Surrogate-model predictions (not simulated directly)

Calculations on zinc silicon nitride (Pbca) with ML-HSE yield an electronic permittivity of 4.6.
With ML-r²SCAN, we obtain for CsLaF4 (Pnma) an electronic permittivity of 2.4.
Calculations on Li2Tm2P2S7 (P63/mmc) with ML-HSE yield an electronic permittivity of 5.0.
With ML-r2SCAN and r2SCAN+rVV10, we obtain for Na2BaPbSb2 (Pmc21) an electronic permittivity of 13.
With ML-r²SCAN, we obtain for ordered Sr2Sn0.125Ge0.875O4 (Pnma) an electronic permittivity of 3.2.
With ML-HSE06, on the structure from r2SCANh, we obtain for CaPb2WO6 (P61) an electronic permittivity in HSE06 of 4.4.
With ML-r²SCAN, we obtain for GeLa2Te4 (I-42d) an electronic permittivity by r2SCAN of 14.
Calculations on Sr3SnS4 (Pm-3m) with ML-r²SCAN yield an electronic permittivity by r2SCAN of 8.
Calculations on Sc3GaS6 (Cmc21) with ML-r²SCAN yield an electronic permittivity of 7.3.
Calculations on Mg3O2Br2 (P21/c) with ML-r²SCAN yield an electronic permittivity of 3.3.
With ML-r²SCAN, we obtain for Zn2C (Fm-3m) an electronic permittivity of 11.
Calculations on Sr2ZnP2 (Cmc21) with ML-r2SCAN and r2SCAN+rVV10 yield an electronic permittivity of 8.